Estimates, from a fitted model

# ML-estimated band gap [eV]
Rb4VAg11Se10: 1.08
CdSbS2F: 2.18
Tm2HgTe4: 0.75
FeMgO2: 2.69
GeS0.45O0.55: 1.90
AgScEuS3: 1.78
EuV1.98Al0.02BiO8: 2.70
Mo0.55W0.45S0.28Se1.72 (space group P-6m2, #187): 1.66
Na0.5Ge0.99Si0.01Pb1.75S4: 2.07
TaNa7As4 (space group Pmn2_1, #31): 1.30
Cs2AgEr0.4Y0.6Br6: 4.18
RbSrPS4: 3.89
K4Re1.8W0.2Cl10O: 1.62
NaSF7: 7.97
In0.1Ga0.68As0.9P0.32: 1.19
CaCs4Ge3O9: 4.96
K3Bi0.72Sb1.28Br9: 2.35
SnAg14MgP6S25: 2.42
Na2HgGe2Se6: 2.19
Si0.86Sn0.14: 0.82
B0.01Si0.99: 1.10
RbSiDyS4: 3.55
KFeCl3.4Br0.6: 2.13
Cu4Bi5Te10: 0.33
Ti2La6O5Br8: 1.33
CoVH2O5: 1.99
K2In3Cu0.4Ag0.6Se6: 1.62
Tl2Ag9Ta3Na6S16: 1.96
Ge0.53Sn0.47O2 (space group P4_2/mnm, #136): 3.98
Ta4S9I8 (space group Pna2_1, #33): 1.54
KSc(SO3)2: 5.55
Ho3Se2Na3O12: 4.37